According to ML-r²SCAN, V and Ge on each other's sites in V5Re5Ge6 (space group Imm2) (charge: 0) has a close anti-site pair energy of 1.5 eV. At the ML-r²SCAN level, a single Eu ↔ Na site swap in B3 Eu4 N6 Na1 (space group Im3̄m, #229) (charge: 0) shows a close anti-site pair energy of 0.8 eV. According to ML-r²SCAN, B and Ni on each other's sites in Ni7B3 (space group P63mc) (charge: 0) has a close anti-site pair energy of 2.6 eV. According to ML-r²SCAN, a single Co ↔ Ti site swap in Co5 Ti3 (space group Im3̄m, #229) (charge: 0) has a close anti-site pair energy of 1.1 eV. At the ML-r²SCAN level, a single Pt ↔ Si site swap in Pt11 Si5 (space group Pm3̄m, #221) (charge: 0) shows a close anti-site pair energy of 1.7 eV. At the ML-r²SCAN level, a single Zr ↔ Zn site swap in Sr1 Zn1 Zr1 (space group P6₃/mmc, #194) (charge: 0) shows a close anti-site pair energy of 1.4 eV. According to ML-r²SCAN, Si and Mg on each other's sites in Mg2SiO4 (space group R-3) (charge: 0) has a close anti-site pair energy of 3.3 eV. At the ML-r2SCAN+rVV10 level, a single Mg ↔ Se site swap in Mg3 Se4 (space group R3̄m, #166) (charge: 0) shows a close anti-site pair energy of 3.6 eV.